Learned estimates of DFT results for materials that may not exist (not first-principles results).

formula	symmetry	system	method	remark	result
VPaPb2O6	P21/c	vanadium vacancy (Vac_V)	ML-hybrid DFT (HSE06)	further charges may be stable	charge-state transition level (+/0) referenced to the VBM 0.47 eV
SiC4N4H10(1 0 -1) slab	P21	-	ML-DFT (r2SCAN)	-	ionisation energy 5.59 eV
CdAgLaP2(11-20) slab	P3m1	from the bulk band edges	ML-DFT (r2SCAN)	-	ionisation energy 4.10 eV
GaAs/In0.9375Al0.0625As0.5P0.5 on GaAs(001)	-	-	ML-HSE06 + SOC	this method failed a lab check	E_c(In0.9375Al0.0625As0.5P0.5) - E_c(GaAs) -0.28 eV